Estimates, from a fitted model

ML-estimated band gap [eV]:
Eu$_{2}$Se$_{4}$Si 1.9
Nb$_{2}$PdS$_{4}$Se$_{2}$ 0.76
BaCrS$_{6}$Tl$_{2}$Y 1.2
CsMg$_{2}$Nb$_{3}$S$_{10}$ 1.5
KS$_{3}$Ta 1.1
BaNa$_{0.16}$Cu$_{1.84}$Se$_{2}$ 1.5
RuGe0.6Si0.4 (P213) 0.19
TaCuTe3 0.24
C0.9B0.1 3.7
B$_{2}$S$_{2.3}$Li$_{0.7}$ 2.9
Cd$_{0.96}$Zn$_{0.04}$Te 1.5
Zn$_{0.94}$Y$_{0.06}$O 3.2
In$_{0.98}$Ga$_{1.02}$HgSe$_{4}$ 1.7
CsBaCO3F 6.1
BaNi1.9Mg0.1P2O8 4.4
BiCsCu$_{2}$Te$_{3}$ 0.62